Estimated by a model fitted to DFT

crystal & functional & remark & work of separation [J/m²] \\
\hline
Ca₄As₂O (001)/ε-GaSe (0001) stack & ML-estimated r2SCAN+rVV10 & - & 0.38 \\
Pnma LaLuO3(100) on R-3m RbHoO2(0001) & ML-estimated r2SCAN+rVV10 & - & 0.3 \\
Ni₃Sn₄ (001)/VRh₃ (110) stack & ML-estimated r2SCAN+rVV10 & - & 3.62 \\
AlInP₂ (100) [zincblende (110)]/ZnIn₂Se₄ (100) stack & ML-estimated r2SCAN+rVV10 & - & 0.65 \\
Ni₃S₂ (21-31)/CuFeO₂ (01-12) stack & ML-estimated r2SCAN+rVV10 & this method failed a lab check: work of separation & 0.67 \\
Ba₂OTe (001)/Sb₂S₃ (100) stack & ML-estimated r2SCAN+rVV10 & - & 0.31 \\
BiSe₂ (100)/LiAlSi (110) stack & ML-estimated r2SCAN+rVV10 & - & 1.44 \\
LaRh₂ (110)/BiFeO₃ (11-20) stack & ML-estimated r2SCAN+rVV10 & this method failed a lab check: work of separation & 3.15 \\
Rh(111) on MoSi-ended Mo3Si(001) (A15 structure) & ML-estimated r2SCAN+rVV10 & this method has passed no lab check, and failed one on pairs that react & 4.86 \\
Ir (111)/TlAgTe (100) stack & ML-estimated r2SCAN+rVV10 & this method failed a lab check: work of separation & 1.7 \\
YIr₂ (100)/NaN₃ (01-12) stack & ML-estimated r2SCAN+rVV10 & this method failed a lab check: work of separation & 0.98 \\
Ge₂As₂Te₅ (0001)/BaSe₃ (100) stack & ML-estimated r2SCAN+rVV10 & - & 0.37 \\
ZrGe₂ (010)/cubic PbTiO₃ (100) stack & ML-estimated r2SCAN+rVV10 & this method failed a lab check: work of separation & 2.57 \\
PtIn₂ (111)/PdTe (10-11) stack & ML-estimated r2SCAN+rVV10 & - & 1.48 \\
HfC (100)/RuO₂ (100) stack & ML-estimated r2SCAN+rVV10 & - & 2.12 \\
ZrPtGe (001)/KZnF₃ (110) stack & ML-estimated r2SCAN+rVV10 & this method failed a lab check: work of separation & 1.1 \\